Within ML-DFT-r2SCAN, the (-211) face of Cs<sub>2</sub>Ca<sub>4</sub>Nb<sub>6</sub>Se<sub>5</sub>O<sub>15</sub> [P-1, No. 2] is found to have a valence band maximum below the vacuum level of 4.93 eV.

The (001) face of Li<sub>2</sub>HgGeSe<sub>4</sub> [P-42m, No. 111] (from the bulk band edges) was studied in ML-DFT-HSE06, where its valence band maximum below the vacuum level equals 5.57 eV.

Within ML-DFT-r2SCAN, RbNaTlGaF<sub>6</sub> [F-43m, No. 216] (remark: without LO-TO splitting) is found to have a top zone-centre optical mode of 515 cm-1.

The (110) surface of Mo4B [P4/mmm] was studied in ML-r²SCAN+rVV10, where its γ<sub>surf</sub> equals 3.25 J/m2.

Within ML-DFT-r2SCAN, ZrO<sub>2</sub> with a crystalline AlNb overlayer (remark: a learned potential made the glass) is found to have an unrelaxed interfacial separation energy per unit area of 2.80 J/m2.

Sr(111) deposited on MoN-terminated MoN(11−20) was studied in ML-r²SCAN+rVV10 (remark: this method failed a lab check), where its work of separation equals 2.18 J/m2.

ML SnO contacted by Co(10-10) was studied in ML-r²SCAN+rVV10, where its unrelaxed separation energy per unit area equals 1.62 J/m2.

Within ML-DFT-r2SCAN, Y<sub>3</sub>AuO<sub>6</sub> [P-1, No. 2] is found to have an electronic dielectric constant of 4.62.